Estimates, from a fitted model

# ML-estimated bandgap [eV]; ML-estimated Debye temperature [kelvins]
ZnAl2S3.2Se0.8: 3.92, 355
Cu₇GeTe₅I₀.₉₄Br₀.₀₆: 0.97, 202
SbS₂ (No. 12): 1.59, 217
SrB12: 0.86, 1085
Ta₁₁Ni₅S₃₀: 0.44, 254
chromium thiochloride: 1.62, 296
CaMg2N1.6C0.4: 2.57, 637
Tl₀.₃₁Bi₀.₆₉SeF: 1.19, 159
KInSn2Se5.7Te0.3: 1.76, 159
EuV₀.₉₅P₀.₀₅O₄: 3.23, 392
Sn₀.₅₂Ge₀.₄₈S: 1.36, 238
Na0.14K6.86NbAs4 (Pmn21): 1.27, 186
ZnSnBaSe₄: 2.28, 189
Y₀.₉₅Lu₀.₀₅O₀.₇H₁.₆: 2.73, 462
Ga₃Sc₂Lu₃O₁₂ (No. 230): 5.06, 491
dicesium selenide: 3.26, 114